compound  method  remark  work of separation [J/m²]
LiF(100) (Fm-3m) deposited on CuInO2(11-20) (R-3m), fit 2  ML-r2SCAN+rVV10  this method failed a lab check  0.58
MgCu2(110) (Fd-3m) deposited on HfO2(110) (Fm-3m)  ML-r2SCAN+rVV10  this method failed a lab check  1.77
AlNbO4(20-1) (C2/m) deposited on CdP2(110) (Pna2_1)  ML-r2SCAN+rVV10  this method failed a lab check  0.60
Ti5Si4(101) (P4_12_12) deposited on AgGaS2(110) (I-42d)  ML-r2SCAN+rVV10  this method failed a lab check  2.07
In2O3(110) (Ia-3) deposited on BaMg2Bi2(0001) (P-3m1)  ML-r2SCAN+rVV10  this method failed a lab check  1.79
K3Sb(0001) (P6_3/mmc) deposited on ZnTe(100) (F-43m)  ML-r2SCAN+rVV10  this method failed a lab check  0.74
Fm-3m Mg2Si(111) on P4/nmm BaHBr(001)  ML-r2SCAN+rVV10  this method failed a lab check  0.33
Sm2O2S(0001) (P-3m1) deposited on BaTiO3(110) (P4mm), fit 2  ML-r2SCAN+rVV10  this method failed a lab check  1.34
TaB2(0001) (P6/mmm) deposited on Ag3PS4(010) (Pmn2_1)  ML-r2SCAN+rVV10  this method failed a lab check  2.91
InN(10-10) (P6_3mc) deposited on ZrO2(001) (P4_2/nmc)  ML-r2SCAN+rVV10  this method failed a lab check  1.33
KLaO2(0001) (R-3m) deposited on HfSe2(0001) (P-3m1)  ML-r2SCAN+rVV10  this method failed a lab check  0.38
RuAs2(010) (Pnnm) deposited on Bi2O3(10-1) (P2_1/c)  ML-r2SCAN+rVV10  this method failed a lab check  0.61